Calculated results with some random noise added

At the approximate DFT-HSE06 level, the Ge_Al-Oᵢ complex in corundum (Al₂O₃) shows an E(+/-) - E_VBM of 3.79 eV.
At the approximate DFT-HSE06 level, the F_O-Nᵢ complex in monoclinic HfO₂ (P2₁/c, No. 14) (remark: F_O–N_i can rearrange into a lower defect) shows an E(4+/3+) - E_VBM of 0.8 eV.
According to approximate DFT-HSE06, the As_Si-V_O complex in low quartz (SiO₂) (remark: As_Si–v_O(+3) may not be converged; the host may rearrange around As_Si–v_O(+2); As_Si–v_O(+2) may not be converged; at or just beyond a band edge in HSE06) has an E(3+/2+) - E_VBM of -0.29 eV.
According to approximate DFT-HSE06, the Ca_Al-V_Al complex in AlN (remark: the host may rearrange around Ca_Al–v_Al(-1); Ca_Al–v_Al can rearrange into a lower defect) has an E(-/2-) - E_VBM of 2.53 eV.